This document contains no calculations or measurements, only machine-learned estimates of what each named method would give. Some random noise has been added.

The pair binding energy (neutral charge states, negative if unbound) that ML-predicted HSE06 assigns to a single Ta interstitial with the N interstitial as its nearest neighbour in HfO2 (Pca21) is 5.1 eV.
Entry for zinc-blende ZnSe with H on the Se sublattice sitting right next to the B_i defect: ML-predicted HSE06 defect-pair binding energy (all species neutral, positive for attraction) = about 3.11 eV.
With ML-predicted HSE06, the pair stabilization energy (energy saved by combining two neutral defects into a neutral complex) for the nearest-neighbour configuration of one Cl atom adsorbed on the sheet and one Sc atom in place of a host Mo atom in monolayer MoSe2 is 1.46 eV.
ML-predicted HSE06 predicts the neutral complex binding energy for a single Nb interstitial immediately neighbouring vanadium occupying one Al site in zinc-blende AlAs to be about 2.3 eV.
